* Mg2Pd3In (Cmmm): ML-r²SCAN ħω_p 6.85 eV
* Zr4MnMo3 (Aea2, no. 41): ML-r²SCAN E_form 0.00 eV per atom
* Rb2NaVS4 (Fddd, no. 70): ML-r²SCAN+rVV10 average electron effective mass 2.50 m_e
* ErHfSiSn (P3m1), (0001) surface: ML-r²SCAN workfunction 4.48 eV
* ZrO2 (Pa-3, no. 205), (111) facet: ML-r²SCAN ionization potential (IP) 7.20 eV
* P2O5 (C2/m, no. 12): ML-r²SCAN electronic dielectric constant 2.57
* K(110)/HfSiO4(100) interface: ML-r²SCAN+rVV10 with HSE06 band edges Ec − EF at the interface 1.52 eV
* 1T-TaSe2–single-layer SnSe interface: ML-r²SCAN+rVV10 Wad (unrelaxed) 0.39 J/m²
* Pb(111) on BiOCl(001) (matlockite structure): ML-r²SCAN+rVV10 with HSE06 band edges Ec − EF at the interface -0.15 eV
* IrSi–GaN(0001) interface: ML-r²SCAN interface energy 1.48 J/m²
* MgZnBeO3 (P61), at 300 K: ML-r²SCAN isotopically pure lattice thermal conductivity 18.3 W m-1 K-1
* AlGeTe3 (P-31m), (10-11) surface, from the bulk band edges: ML-HSE ionization potential (IP) 5.73 eV
* Ni2Si–ZnS(001) interface: ML-r²SCAN interface energy 1.64 J/m²
* Ni3Ge on Ge(001): ML-r²SCAN interface energy 0.95 J/m²
* Mg3Bi2 (P42/nmc), at 300 K: ML-r²SCAN isotopically pure lattice thermal conductivity 2.04 W m-1 K-1
* Cu2CdSnSe2S2 (C2, no. 5), Cd-site La: ML-HSE (remark: further charges may be stable) (+1/0) donor level above the valence band 0.85 eV